SrCaAu2Si (P31m) by ML-r2SCAN → ΔEf -0.7 eV per atom
In0.875Ga0.125P/InAs0.3125P0.6875 on InP(001) by ML-HSE06+SOC (remark: this method failed a lab check) → ΔEc (second layer relative to the first layer) -0.2 eV
bilayer Mg(OH)2 by ML-r2SCAN+rVV10 (remark: this method failed a lab check) → separation energy per unit area 0.55 J/m2
F-43m ZnSe(110) contacted by Cmcm CrB(010) by ML-r2SCAN+rVV10 with HSE06 band edges (remark: this method failed a lab check) → n-type Schottky barrier height 0.7 eV